Learned estimates of DFT results for known or invented materials (not simulated directly).

compound & space group & case & method & specific surface energy [J m-2] \\
\hline
thorium diphosphate (0001) surface & R-3, no. 148 & - & ML-r2SCAN meta-GGA & 0.68 \\
Pd3SeS2 & P42/mmc & (116) surface & ML-r²SCAN+rVV10 & 0.95 \\